Surrogate-model predictions

Compound; Space group; System; Functional; Remark; Result
wurtzite GaN; -; W at a site normally held by Ga and Te on the N sublattice side by side; estimated HSE06; -; binding energy (positive if they attract) (Fermi level at mid-gap) -0.39 eV
monoclinic ZrO2; -; nearest-neighbor pair of a tellurium atom occupying an oxygen site and sulfur in place of one oxygen atom; ML-predicted HSE06; shallow levels aren't counted; E(+8/+6) − E_VBM 0.59 eV
m-HfO2; -; first-neighbour pair formed by a single Nb atom replacing Hf and Ta on the Hf sublattice; ML-HSE06; -; pair binding energy at total charge -2 -0.07 eV
β-Si3N4; P63/m; substitutional lithium on the silicon sublattice beside hafnium at a silicon site; surrogate HSE06; -; pair binding energy at total charge -3 0.45 eV
α-Al2O3; R-3c; single Mn atom replacing Al in the first coordination shell of a single Ta atom replacing Al; ML-HSE06; -; pair binding energy at total charge 0 1.1 eV
beta-Ga2O3; C2/m; S at a site normally held by O paired with a single N interstitial at nearest-neighbour distance; surrogate HSE06; -; binding energy for S_O(0) + N_i(-1) → S_O–N_i(-1) 0.03 eV
h-BN; P63/mmc; Li interstitial next to a single B vacancy; ML-predicted HSE06; -; complex binding energy with E_F at mid-gap 4.07 eV
hafnon (HfSiO4); -; complex of oxygen at a silicon site and a cobalt atom at an interstitial site; surrogate HSE06; shallow levels aren't counted; transition level for +2/+1 relative to the VBM 2.4 eV